Estimates from a network trained on simulations for possibly hypothetical materials (not calculations):

With ML-r²SCAN+rVV10, we obtain for C5H10F2N2 (space group C2/c) an electron effective mass m* of 3.0 mₑ. With ML-r²SCAN+rVV10, we obtain for ordered Cs$_{1.5}$Li$_{0.5}$S (space group R$\bar{3}$c) an electron effective mass m* of 0.39 mₑ. Calculations on indium lead bromide (In$_{2}$PbBr$_{6}$) (space group P$\bar{1}$) with ML-r²SCAN+rVV10 yield an electron effective mass m* of 0.85 mₑ. With ML-r²SCAN+rVV10, we obtain for AlCsSiS$_{4}$ (space group P2$_{1}$2$_{1}$2$_{1}$) an electron effective mass m* of 1.10 mₑ.